Wherever a method is named below, the value is a machine-learned estimate of what it would give, not a calculation or measurement. Some random noise has been added.

With ML-predicted DFT (r2SCAN), the relaxed interfacial work of separation for a layer of CoAl(110) on a substrate of Ta-terminated tungsten carbide-type TaN(101̄1) with oxygen at a coverage of 0.56 ML sandwiched between them (remark: not checked against measurements) is 0.6 J/m^2.
In the case of the Re(0001)-on-Mo₂C(111) interface carrying chlorine impurities at 8.2e14 cm⁻² (remark: this method has passed no lab check, and failed one on pairs that react), the relaxed film-substrate work of separation from ML-predicted r2SCAN+rVV10 is 0.78 J/m^2.
ML-predicted r2SCAN+rVV10 predicts the interfacial work of separation (both surfaces relaxed, impurity retained by the one that binds it more strongly) for an overlayer of Cu(111) on Y₂O₃(110) with magnesium at a dose of 1.1e15 cm^-2 at the buried interface (remark: this method failed a lab check: a work of adhesion's change between two substrates) to be 1.2 J/m^2.
Within ML-predicted DFT (r2SCAN), the relaxed work of separation (cost per unit area of detaching the film, with the impurity on the more favourable face) for the Y(0001)/Ta₂C(011̄1) stack with 8.6 atoms of fluorine per square nanometre between the layers (remark: not checked against measurements) comes to 1.84 J/m^2.
The ML-predicted DFT (r2SCAN) functional places the relaxed film-substrate work of separation for the W(110)/N-terminated tungsten carbide-type TaN(101̄2) junction incorporating 2.3e14 atoms/cm² of hydrogen (remark: not checked against measurements) at 3.2 J/m^2.
System: the TiN(001)/TaN-terminated Ta₂N(112̄1) boundary decorated with 10.8 atoms of chlorine per square nanometre (remark: this method has passed no lab check, and failed one on pairs that react); functional: ML-predicted r2SCAN+rVV10; work of adhesion (energy per area to part the interface into relaxed surfaces, leaving the impurity where the energy is lower): about 0.5 J/m^2.
For the Cr(110)/rutile-type TiO₂(100) interface with 1/2 ML of fluorine (remark: not checked against measurements), the relaxed interfacial work of separation expected from ML-predicted DFT (r2SCAN) is 1.3 J/m^2.
The relaxed work of adhesion that ML-predicted DFT (r2SCAN) assigns to an overlayer of Sn(100) on MoB₂(101̄4) with boron at a coverage of 0.80 ML at the buried interface (remark: not checked against measurements) is 1.5 J/m^2.
We report the ML-predicted r2SCAN+rVV10 separation energy per unit area (after relaxation, impurity kept on the side that minimizes the energy) for AlF₃(011̄2) coated with Cu(111), with 6.9 nitrogen atoms per square nanometre at the boundary (remark: this method failed a lab check: a work of adhesion's change between two substrates) as 0.6 J/m^2.
As for MoSi₂(001) coated with NiAl(110), with manganese impurities at 6.5e14 cm⁻² at the boundary (remark: not checked against measurements), the relaxed separation work with ML-predicted DFT (r2SCAN) comes out at about 2.6 J/m^2.
Entry for Ir(111)/KCl(001) with oxygen at a coverage of 3/4 ML between film and substrate (remark: this method failed a lab check: a work of adhesion's change between two substrates): ML-predicted r2SCAN+rVV10 work of separation = about 0.41 J/m^2.
In ML-predicted r2SCAN+rVV10, the relaxed work of separation (impurity left on the energetically preferred surface) associated with a layer of Pd(001) on a substrate of PtCoO₂(112̄0) with 6.9 manganese atoms per square nanometre sandwiched between them (remark: this method has passed no lab check, and failed one on pairs that react) is about 3.2 J/m^2.
Here the relaxed work of separation for the interface between W(110) and Hf-terminated HfB₂(0001) containing oxygen at an areal density of 7.1 nm^-2 (remark: this method has passed no lab check, and failed one on pairs that react) is given by ML-predicted r2SCAN+rVV10 as about 2.6 J/m^2.
